# Properties predicted by machine learning for real and hypothetical materials (not calculations)

Compound  Theory  Remark  Threshold shift [V]
a-SiO2/(Mg,Tm)Ox/a-HfO2 (interlayer with Mg:Tm = 50:50 and 3.6×10¹⁴ cations cm⁻²)  ML-r²SCAN  a learned potential made the glass; this method failed a lab check; the HfO2 is largely crystalline  -0.286
amorphous SiO2/HfO2 with an oxide layer of Ti, at 3.6×10¹⁴ cations/cm²  ML-r²SCAN  a learned potential made the glass; this method failed a lab check; the HfO2 is largely crystalline  -0.090
amorphous SiO2/HfO2 gate stack with 75% Tl–25% Ge oxide dipole layer  ML-r²SCAN  a learned potential made the glass; this method failed a lab check; the HfO2 is largely crystalline  -1.059
amorphous SiO2/HfO2 with an oxide layer of 75% Nb and 25% Tm  ML-r²SCAN  a learned potential made the glass; this method failed a lab check; the HfO2 is largely crystalline  -0.108
a-SiO2/(Sn,Lu)Ox/a-HfO2 (interlayer with Sn:Lu = 50:50 and 3.6×10¹⁴ cations cm⁻²)  ML-r²SCAN  a learned potential made the glass; this method failed a lab check; the HfO2 is largely crystalline  -0.130
a-SiO2/cerium oxide/a-HfO2 heterostructure with an interlayer cation sheet density of 3.6×10¹⁴ cm⁻²  ML-r²SCAN  a learned potential made the glass; this method failed a lab check; the HfO2 is largely crystalline  -0.486
amorphous SiO2/HfO2 with an oxide layer of 75% Ac and 25% Cs  ML-r²SCAN  a learned potential made the glass; this method failed a lab check; the HfO2 is largely crystalline  -0.901
amorphous SiO2/HfO2 gate stack with 75% Ba–25% U oxide dipole layer  ML-r²SCAN  a learned potential made the glass; this method failed a lab check; the HfO2 is largely crystalline  -0.906
amorphous SiO2/HfO2 gate stack with 75% Ce–25% Ga oxide dipole layer  ML-r²SCAN  a learned potential made the glass; this method failed a lab check; the HfO2 is largely crystalline  -0.407
amorphous SiO2/HfO2 gate stack with 75% Cs–25% Tl oxide dipole layer  ML-r²SCAN  a learned potential made the glass; this method failed a lab check; the HfO2 is largely crystalline  -2.006
amorphous SiO2/HfO2 gate stack with 75% Ta–25% V oxide dipole layer  ML-r²SCAN  a learned potential made the glass; this method failed a lab check; the HfO2 is largely crystalline  -0.285
amorphous SiO2/HfO2 gate stack with 50% Ce–50% Y oxide dipole layer  ML-r²SCAN  a learned potential made the glass; this method failed a lab check; the HfO2 is largely crystalline  -0.450
amorphous SiO2/HfO2 gate stack with 75% Zr–25% Rb oxide dipole layer  ML-r²SCAN  a learned potential made the glass; this method failed a lab check; the HfO2 is largely crystalline  -0.674
amorphous SiO2/HfO2 gate stack with 75% B–25% Ge oxide dipole layer  ML-r²SCAN  a learned potential made the glass; this method failed a lab check; the HfO2 is largely crystalline  -0.151
amorphous SiO2/HfO2 gate stack with 75% Nb–25% La oxide dipole layer  ML-r²SCAN  a learned potential made the glass; this method failed a lab check; the HfO2 is largely crystalline  -0.280
amorphous SiO2/HfO2 gate stack with 75% Sr–25% P oxide dipole layer  ML-r²SCAN  a learned potential made the glass; this method failed a lab check; the HfO2 is largely crystalline  -0.944